According to ML-r2SCAN, MnGe$_4$Pb$_3$Se$_8$ (space group C2, monoclinic) has a binding energy of the electron polaron of 14 meV. At the ML-r2SCAN level, BaMn$_2$TlSb$_4$F$_{29}$ (space group P2$_1$, monoclinic) shows a binding energy of the electron polaron of 193 meV. According to ML-r2SCAN, RbNbSe$_3$ (space group P2$_1$2$_1$2$_1$, orthorhombic) has a binding energy of the electron polaron of 40 meV. According to ML-r2SCAN+rVV10 and r2SCAN, SnSbTe$_2$ (space group Pnma, orthorhombic) has a binding energy of the electron polaron of 9 meV. According to ML-r2SCAN+rVV10 and r2SCAN, BaLaAgSe$_3$ (space group I-42m, tetragonal) has a binding energy of the electron polaron of 39 meV. According to ML-r2SCAN, Cu6Si3Ge5Bi2S20 (space group P21/c) has a binding energy of the electron polaron of 28 meV. According to ML-r2SCAN+rVV10 and r2SCAN, Na(H$_3$PO$_4$)(HSeO$_4$) (space group P2$_1$, monoclinic) has a binding energy of the electron polaron of 220 meV. At the ML-r2SCAN level, KSbTeO$_6$ (space group P-31c, trigonal) shows a binding energy of the electron polaron of 134 meV. At the ML-r2SCAN+rVV10 and r2SCAN level, SrCuScTe$_2$Se (space group Cmcm, orthorhombic) shows a binding energy of the electron polaron of 25 meV. According to ML-r2SCAN, CoNbO$_4$ (space group I4$_1$md, tetragonal) has a binding energy of the electron polaron of 198 meV. According to ML-r2SCAN, LaSc$_3$Se$_6$ (space group P2$_1$/m, monoclinic) has a binding energy of the electron polaron of 41 meV. According to ML-r2SCAN, cadmium orthogermanate (space group Fddd, orthorhombic) has a binding energy of the electron polaron of 67 meV. At the ML-r2SCAN level, Li$_2$CdSiSe$_4$ (space group Pmn2$_1$, orthorhombic) shows a binding energy of the electron polaron of 24 meV. According to ML-r2SCAN, LaWN3 (space group P21/m) has a binding energy of the electron polaron of 83 meV. At the ML-r2SCAN+rVV10 and r2SCAN level, Ca$_3$GeSb$_2$Te$_6$ (space group P4mm, tetragonal) shows a binding energy of the electron polaron of 11 meV. At the ML-r2SCAN+rVV10 and r2SCAN level, Ba$_4$Bi$_4$Se$_{11}$ (space group Pnnm, orthorhombic) shows a binding energy of the electron polaron of 24 meV. According to ML-r2SCAN+rVV10 and r2SCAN, cubic antiperovskite Sr$_3$AsN has a binding energy of the electron polaron of 43 meV. According to ML-r2SCAN+rVV10 and r2SCAN, BaCa$_2$Se$_3$ (space group P-3m1, trigonal) has a binding energy of the electron polaron of 48 meV. According to ML-r2SCAN, CaSeS$_3$ (space group P2$_1$/c, monoclinic) has a binding energy of the electron polaron of 49 meV. According to ML-r2SCAN+rVV10 and r2SCAN, Al$_4$Zn$_8$Sb$_3$AsSe$_8$ (space group C2, monoclinic) has a binding energy of the electron polaron of 9 meV. According to ML-r2SCAN+rVV10 and r2SCAN, CsAmCl$_3$ (space group Pnma, orthorhombic) has a binding energy of the electron polaron of 58 meV. At the ML-r2SCAN level, GeYCuSe$_3$ (space group Cmcm, orthorhombic) shows a binding energy of the electron polaron of 24 meV. According to ML-r2SCAN, MgSbTe2IrPd (space group P21) has a binding energy of the electron polaron of 12 meV. At the ML-r2SCAN+rVV10 and r2SCAN level, Be$_7$ZnCd$_3$Hg$_{21}$Te$_{32}$ (space group P-43m, cubic) shows a binding energy of the electron polaron of 5 meV. According to ML-r2SCAN+rVV10 and r2SCAN, TeN2 (space group C2) has a binding energy of the electron polaron of 30 meV. At the ML-r2SCAN+rVV10 and r2SCAN level, Sr$_2$Ca$_2$BiSbSe (space group I4mm, tetragonal) shows a binding energy of the electron polaron of 18 meV. At the ML-r2SCAN level, Fr$_2$SeO$_4$ (space group Pnma, orthorhombic) shows a binding energy of the electron polaron of 104 meV. According to ML-r2SCAN+rVV10 and r2SCAN, MgCd$_3$In$_{10}$TeSe$_{18}$ (space group P2$_1$/m, monoclinic) has a binding energy of the electron polaron of 11 meV. At the ML-r2SCAN level, hafnium titanate (space group I4$_1$/amd, tetragonal) shows a binding energy of the electron polaron of 239 meV. At the ML-r2SCAN level, ZnGeTe$_3$As$_2$P$_2$ (space group I-42d, tetragonal) shows a binding energy of the electron polaron of 5 meV. At the ML-r2SCAN+rVV10 and r2SCAN level, SbAsS$_3$ (space group Cmc2$_1$, orthorhombic) shows a binding energy of the electron polaron of 29 meV. According to ML-r2SCAN+rVV10 and r2SCAN, Pu$_4$GeTe$_{12}$P$_4$Se$_3$ (space group C2/c, monoclinic) has a binding energy of the electron polaron of 21 meV.